Within ML-r²SCAN, BaMo2O7 (C2/c) is found to have an electronic permittivity by r2SCAN of 3.28.
Na4In3Ag2B3Se12 (I-4, tetragonal) was studied in ML-HSE, where its electronic permittivity equals 5.51.